Estimates, from a fitted model

For each compound: ML-estimated forbidden gap [eV]; ML-estimated heat of formation [eV/atom]
CaV2SeO8 (Pnma): 2.63, -2.23
Ce2Se2O: 1.67, -2.80
TcSb2O6: 1.63, -1.49
YCu3O3: 2.30, -1.77
MgCdGe2As4: 1.12, -0.23
Sc2S2.85Se0.15: 2.01, -2.16
TeH18Rh2O15: 2.97, -1.00
GaAgHg2S4: 1.38, -0.41
CoRh2Se4: 0.48, -0.44
Ba0.96Sm2ZnCu0.04S5: 2.49, -2.08
CeTmSe0.02S2.98 (Pnma): 1.31, -2.38
ordered LiSe0.5S1.5 (P21/c): 2.22, -0.75
Eu2Ta2O7Cl2: 3.00, -3.18
K3Zr2P5S18: 2.67, -0.91
CsAg2GaO3: 2.45, -1.21
samarium pyrogermanate: 5.02, -2.91